According to ML-r²SCAN, Ge(100) with a TiN overlayer has an interface energy of 1.9 J/m².